| compound | space group | case | theory | remark | result |
|---|---|---|---|---|---|
| SrCa3O4 | Cmmm, #65 | - | ML-r2SCAN | without LO-TO splitting | highest phonon wavenumber at q = 0 (without LO–TO splitting) 482 cm-1 |
| ZnSe1−xTex (x = 0.5625)/InxAl1−xSb (x = 0.0625) heterojunction, (001) orientation, at the in-plane lattice constant of GaSb | - | - | ML-HSE06 + SOC | this method failed a lab check | conduction-band offset (In0.0625Al0.9375Sb minus ZnSe0.4375Te0.5625) 0.43 eV |
| amorphous Ga19Te64S17 | - | - | ML-HSE06 | a learned potential made the glass | predicted band gap (tail states excluded) 1.35 eV |
| V (110)–ML SnO interface | - | - | ML-r2SCAN+rVV10 | - | unrelaxed work of separation W_sep 1.79 J/m^2 |
| Ru (11-20)–ML phosphorene interface | - | - | ML-r2SCAN+rVV10 with HSE06 band edges | this method failed a lab check | Schottky barrier to the conduction band 0.68 eV |
| Cu2C | I4/mcm, #140 | - | ML-r2SCAN | - | α_V/3 at 300 K 12.0 ×10⁻⁶ K⁻¹ |
| NaTeF | C2/m, #12 | - | ML-r2SCAN+rVV10 | without LO-TO splitting | highest phonon wavenumber at q = 0 (without LO–TO splitting) 315 cm-1 |
| ScNiCuAl | F-43m, #216 | - | ML-r2SCAN | - | intraband plasma frequency 5.14 eV |
| Li2NbVNi2O8 | P2_1, #4 | - | ML-r2SCAN+U | - | B_0 110 GPa |
| LaNb6Mo2 | C2/m, #12 | (203) slab | ML-r2SCAN | - | γ_surf 1.91 J/m^2 |
| MnTe3 | P21/m | (013) surface | ML-vdW-DF-cx | - | work function φ 4.85 eV |
| bilayer InSb2Se4Cl | - | - | ML-r2SCAN+rVV10 | this method failed a lab check | interlayer separation energy 0.332 J/m^2 |
| AgGeO(AsO4) | C2/c | (010) surface, from the bulk band edges | ML-HSE06 | - | valence band maximum below the vacuum level 7.55 eV |
| Zr2Ni3As3 | Pnma | - | ML-r2SCAN | - | intraband plasma frequency 2.15 eV |
| B2Te3 | P21/c | (101) surface | ML-r2SCAN+rVV10 | - | γ_surf 0.20 J/m^2 |
| Ti2SnS6 | P-31m, #162 | Ti diffusion via vacancies, path: the easiest | ML-r2SCAN on a learned potential's paths | - | migration energy barrier 1.39 eV |